Ba2In3Sn2Te9PS3 (P-1)
functional: ML-r2SCAN+rVV10
electron density-of-states effective mass: 1.01 mₑ

MnPo (C2/c)
functional: ML-r2SCAN shifted to the HSE06 gap
refractive index at 589 nm for light polarized along c: 4.27

MgPa2O6 (Pbcn), Mg interstitial, at the chemical potential limit most favorable to the defect
functional: ML-r2SCAN with HSE06 band edges
remark: further charges may be stable
E_form at the VBM (q = +2): -5.31 eV

La2Al3CoB2O12 (R-3)
functional: ML-r2SCAN shifted to the HSE06 gap
optical birefringence at 589 nm: 0.026

BH4N5S (P-4m2)
functional: ML-r2SCAN+rVV10 shifted to the HSE06 gap
estimated blueshift of the absorption onset from the bandgap: 0.170 eV

Ag3TaF8 (I4/mmm)
functional: ML-r2SCAN
vibrational zero-point energy: 41.6 meV per atom

ordered Mg0.5Zn0.5S (P3m1)
functional: ML-r2SCAN
Frohlich coupling strength for holes: 1.66

RbYMnUO6 (P2_1)
functional: ML-r2SCAN+U
maximum local magnetic moment: 4.2 μ_B

AlCoRhGa (I-4m2)
functional: ML-r2SCAN
DOS at the Fermi level: 0.234 per eV per atom

Mg5Sc10Al3Ga (Amm2)
functional: ML-r2SCAN
reflectivity (450 nm): 50.3 %

Si0.55Ti0.3B0.15O1.925 glass
functional: ML-r2SCAN with HSE06's shift
remark: a learned potential made the glass; this method failed a lab check
n at 633 nm: 1.675

Li3Y2Tl6BiSe9 (C2/m)
functional: ML-r2SCAN+rVV10
estimated electronic band gap Eg with SOC included: 0.75 eV